Output of a DFT surrogate for possibly hypothetical materials.

| Crystal | Symmetry | System | Functional | Remark | Result |
|---|---|---|---|---|---|
| CsMg4Sb3 (110) | #123 | - | ML-r2SCAN | - | VBM depth below vacuum 3.89 eV |
| AlSb0.4375As0.5625/In0.5Al0.5As0.75Sb0.25 heterojunction, (110) orientation, at the in-plane lattice constant of InP | - | - | ML-HSE06 + spin-orbit coupling | this method failed a lab check | hole barrier from the first layer into the second layer -0.19 eV |
| TaTiAl2 | F-43m | - | ML-HSE06 | - | estimated bandgap 0.00 eV |
| RuPSe (210) | #14 | from the bulk band edges | ML-r2SCAN+rVV10 | - | VBM depth below vacuum 5.20 eV |
| Yb2O3 | P-31m | - | ML-r2SCAN | - | electronic contribution to the dielectric constant 4.55 |
| BaTiO3/PbTi0.25Hf0.75O3 heterojunction, (001) orientation, at the in-plane lattice constant of La0.5Bi0.5ScO3 | - | - | an ML model of a dielectric-dependent hybrid + spin-orbit coupling | this method failed a lab check | electron barrier from the first layer into the second layer 0.68 eV |
| HoB3S6 | #60 | - | ML-r2SCAN, quasi-harmonic to first order | - | r²SCAN orientation-averaged coefficient of linear thermal expansion at 300 K 9.4 ppm/°C |
| C14H24F4N4Ti | #2 | - | ML-r2SCAN+rVV10 | - | G 6.3 GPa |
| InSb0.125As0.875/AlSb0.8125As0.1875 heterojunction, (001) orientation, at the in-plane lattice constant of GaSb | - | - | ML-HSE06 + spin-orbit coupling | this method failed a lab check | hole barrier from the first layer into the second layer 0.03 eV |
| Rb2Cd2TeSe3O2 | C2/c | - | ML-r2SCAN+rVV10 | - | effective mass of holes 1.83 m_0 |
| P63/mmc La(0001) contact to R3m ZrCl2(0001) | - | - | ML-r2SCAN+rVV10 with HSE06 band edges | this method failed a lab check | Ec − EF at the interface 0.47 eV |
| Sc2ZnAg2GeSe6 | #160 | - | ML-HSE06 | - | electronic contribution to the dielectric constant 9.0 |
| AgSn2Bi3 (0001) | #166 | - | ML-RPBE | - | sulfur adsorption energy calculated with the RPBE functional 0.19 eV |
| PtAl2 on InGaAs2(001) | - | - | ML-r2SCAN | - | interfacial energy 0.90 J/m^2 |
| CsNaLiAs | #11 | - | ML-HSE06 | - | electronic contribution to the dielectric constant 5.83 |
| Sr3HfAl8FePd6 | #156 | - | ML-r2SCAN | - | estimated bandgap 0.00 eV |
| YFe6Sb4Os2 | #139 | - | ML-r2SCAN | - | bulk modulus K 115 GPa |
| Sc2TiFe4Ge5C5 | #146 | - | ML-r2SCAN | - | formation energy from the elements -0.15 eV atom⁻¹ |
| Y2RhSbO7 | #74 | - | ML-HSE06 | - | electronic contribution to the dielectric constant 4.48 |
| C6H8N10 | #14 | - | ML-HSE06 | - | electronic contribution to the dielectric constant 2.95 |
| ZnBe2N2 | P-3m1 | N migration by the interstitial mechanism, path: the easiest | ML-r2SCAN on a learned potential's paths | - | Em 1.25 eV |
| MgCuAg2 | #139 | - | ML-r2SCAN | - | bulk resistivity at room temperature 3.33 micro-ohm cm |
| RuGa/InAs(110) stack | - | - | ML-r2SCAN with HSE06 band edges | this method failed a lab check | Ec − EF at the interface -0.42 eV |
| (ZrO2)0.497(SiO2)0.398(Al2O3)0.105 glass | - | - | ML-r2SCAN+rVV10 | a learned potential made the glass | density ρ 3.87 g/cm^3 |
| CsSbAs (10-1) | #12 | - | ML-r2SCAN+rVV10 | - | VBM depth below vacuum 2.97 eV |
| LuMoO4 (110) | #15 | from the bulk band edges | ML-r2SCAN+U | - | VBM depth below vacuum 3.86 eV |
| two-layer TaSe2 slab | - | - | ML-r2SCAN+rVV10 | this method failed a lab check | work of adhesion 0.359 J/m^2 |
| MgNb2O4 (13-3) | #9 | - | ML-r2SCAN | - | E_surf 1.78 J/m^2 |
| LiAuAl | #216 | - | ML-r2SCAN | - | plasma energy 8.03 eV |
| Ca27(STe)(Te2)26 | #107 | - | ML-HSE06 | - | estimated bandgap 0.77 eV |
| β-Al0.75In0.25GaO3/β-Al0.75In1.25O3 on β-Al0.5Ga1.5O3(001) | - | - | an ML model of a dielectric-dependent hybrid + spin-orbit coupling | this method failed a lab check | electron barrier from the first layer into the second layer -0.71 eV |
| LaCrN2 (130) | #64 | - | ML-r2SCAN | - | workfunction 2.72 eV |